Estimates, from a fitted model

# ML-estimated out-of-plane lattice constant [Å]; ML-estimated shear modulus [GPa]; ML-estimated volume per atom [Å³]; ML-estimated thermal conductivity [W/(cm K)]
In2S2P (R-3m) 19.87 21.0 22.6 0.0258
CeAgCd0.04Zn0.96P2 (P-3m1) 7.95 38.1 20.5 0.0182
MnNiRb₂O₄ (R-3m) 15.73 23.8 16.63 0.0225
EuAg₀.₀₃Cu₃.₉₇As₂ (R-3m) 17.34 29.3 16.72 0.088
Sb₆Te₂Ru (P-62m) 10.04 31.1 27.6 0.0130
TbAgPb₀.₂₅Sn₀.₇₅ (P6₃mc) 8.04 41.8 23.7 0.0160
Ge₃Pt₂ (P6₃/mmc) 12.87 40.8 17.18 0.204
IRh₂Pd (I4/mmm) 9.15 36.4 17.88 0.230
Ag5O4Tl (P42/nmc) 7.66 14.7 15.74 0.0130